At the ML-r²SCAN with HSE06's shift level, a-Ga16Si16Te68 (remark: a learned potential made the glass; this method failed a lab check) shows a predicted Tauc gap of 0.94 eV.
At the ML-r²SCAN with HSE06's shift level, amorphous 83.7BaO-16.3Bi2O3 (mol%) (remark: a learned potential made the glass; this method failed a lab check) shows a predicted Tauc gap of 3.14 eV.